Calculated results with some random noise added

{"compound": "monoclinic HfO2", "space_group": "P21/c", "system": "La on Hf's site next to W on Hf's site", "method": "approximate DFT-HSE06", "transition level above valence band (-1/-2) [eV]": 4.52}
{"compound": "alpha-Al2O3", "space_group": "R-3c", "system": "vacancy of Al next to a vacancy of O", "method": "approximate DFT-HSE06", "remark": "the host may rearrange around v_Al–v_O(-3)", "transition level above valence band (-2/-3) [eV]": 5.46}